| Formula | Method | Result |
|---|---|---|
| tetragonal AgInSe2(110)/monoclinic Ag2ZnSiO4(010) interface | ML-r2SCAN+rVV10 with HSE06 band edges | band offset VBM(AgInSe2) − VBM(Ag2ZnSiO4) 1.2 eV |
| orthorhombic SnWO4(010)/orthorhombic TaVO5(100) interface | ML-r2SCAN+rVV10 with HSE06 band edges | band offset VBM(SnWO4) − VBM(TaVO5) 2.8 eV |